Surrogate-model predictions for known or invented materials (not calculations).

Compound	Space group	Functional	Estimated band gap [eV]
rhombohedral NiB3As9P3	R-3m, No. 166	ML-HSE06 with spin-orbit coupling	0.11
triclinic Tl3NaTe3H16I	P-1, No. 2	ML-DFT-HSE06	2.43
triclinic CuHC2NOF3	P1, No. 1	ML-DFT-HSE06	3.86
triclinic C15H9N3O2	P-1, No. 2	ML-DFT-HSE06	2.72
trigonal CsRb2KTe2O6	P321, No. 150	ML-DFT-HSE06	4.71
LiRu2O4	Imm2	ML-DFT-HSE06	0.15
rhombohedral HgFe3Cl8	R-3m, No. 166	ML-DFT-HSE06	2.29
monoclinic UMgNa2Se4	P2/m, No. 10	ML-DFT-HSE06	2.07
monoclinic Cu3MnGe6O16	C2/m, No. 12	ML-DFT-HSE06	2.40
tetragonal TiBa4As4	P42/nmc, No. 137	ML-G0W0 with spin-orbit coupling	1.37
RbGdMnTe3	Cmcm	ML-DFT-HSE06	2.23
monoclinic WMoGa4CaS11	Cc, No. 9	ML-GW (G0W0@r2SCAN)	1.30
monoclinic V2AuAgO6	C2/c, No. 15	ML-DFT-HSE06	2.68
In2PaNbO8	Cmmm	ML-DFT-HSE06	3.99
hexagonal MnNa2Rb4P	P-6m2, No. 187	ML-DFT-HSE06	0.00
rhombohedral InFe15Mn8O32	R-3m, No. 166	ML-PBE0	2.73
monoclinic Ag3InMgBaSb4	Cm, No. 8	ML-DFT-HSE06	0.00
triclinic PbPt3Na2Cl12	P-1, No. 2	ML-DFT-HSE06	2.78
cubic AsZrFeSi	F-43m, No. 216	ML-G0W0 with spin-orbit coupling	0.21
monoclinic UNb2O8	Cm, No. 8	ML-DFT-HSE06	3.52
monoclinic MoZr2Te5Se	Cm, No. 8	ML-DFT-HSE06	0.00
MgSi2B12	Aem2	ML-DFT-HSE06	2.26
monoclinic UBaCs2Se4	P2/m, No. 10	ML-DFT-HSE06	2.14
Ga3InN4	Cc	ML-DFT-HSE06	2.23